Approximate values from a learned model for possibly hypothetical materials (not calculations)

Crystal	Case	Theory	Remark	Result
Ti₄P₃/O-terminated diamond (111) stack	-	ML-r2SCAN with HSE06 band edges	this method failed a lab check	electron barrier height 3.29 eV
a-Te₀.₆₄Ga₀.₂₄Sb₀.₁₂	-	ML-r2SCAN	a learned potential made the glass	static relative permittivity 24.2
half-Heusler TmPtSb	C_Sb, under the most favorable growth conditions for the defect	ML-r2SCAN with HSE06 band edges	further charges may be stable	defect formation energy with E_F halfway between the VBM and CBM 4.78 eV
GaAs/GaAs heterostructure (substrate: GaAs(001))	-	ML-HSE06 with spin–orbit coupling	this method failed a lab check	conduction band offset E_c(second layer) − E_c(first layer) 0.00 eV